# Learned estimates of DFT results

Task: estimate the ML-r2SCAN+rVV10 result for NbWTcS6 in P1 (temperature: 300).
Answer: average lattice thermal conductivity κL at 300 K without isotope scattering (Boltzmann transport equation, r2SCAN) 54 W/(m·K)